## YbLa2O4F (P4/mmm)
ML-r²SCAN results
vibrational free energy F$_{vib}$ at T = 50 K: 47.4 meV per atom

## MnCrB$_4$ (C2)
ML-r²SCAN results
vibrational free energy F$_{vib}$ at T = 50 K: 95.8 meV per atom

## Ba$_2$V$_3$Mo$_8$ (P4bm)
ML-r²SCAN+U results
vibrational free energy F$_{vib}$ at T = 50 K: 31.0 meV per atom

## Ce$_2$Sc$_2$InFeB$_{24}$C (P4/mmm)
ML-r²SCAN results
vibrational free energy F$_{vib}$ at T = 50 K: 105.3 meV per atom

## LiSc$_4$NiO$_8$ (Cmmm)
ML-r²SCAN+U results
vibrational free energy F$_{vib}$ at T = 50 K: 69.8 meV per atom

## ordered CdTe$_{0.75}$Se$_{0.25}$ (R3m)
ML-r²SCAN+rVV10 results
vibrational free energy F$_{vib}$ at T = 50 K: 17.2 meV per atom

## Bi$_4$AsS$_2$Se (P2/m)
ML-r²SCAN+rVV10 results
vibrational free energy F$_{vib}$ at T = 50 K: 17.7 meV per atom

## FrTiO(PO4) (Pnma)
ML-r²SCAN results
vibrational free energy F$_{vib}$ at T = 50 K: 78.8 meV per atom

## Ag2HfSe2S (Cmc21)
ML-r²SCAN+rVV10 results
vibrational free energy F$_{vib}$ at T = 50 K: 22.9 meV per atom

## Sr(BF4)2 (C2/m)
ML-r²SCAN results
vibrational free energy F$_{vib}$ at T = 50 K: 80.2 meV per atom

## La5SiBi3 (P63/mcm)
ML-r²SCAN+rVV10 results
vibrational free energy F$_{vib}$ at T = 50 K: 16.4 meV per atom

## Mg$_3$Zn$_2$Ni$_4$O$_{10}$ (R$\bar{3}$)
ML-r²SCAN+U results
vibrational free energy F$_{vib}$ at T = 50 K: 67.7 meV per atom